Surrogate-model predictions for real and hypothetical materials (not first-principles results).

| formula | symmetry | theory | estimated band gap [eV] |
|---|---|---|---|
| CuRh4NH3Cl | P-1 | ML-r2SCAN meta-GGA | 0.00 |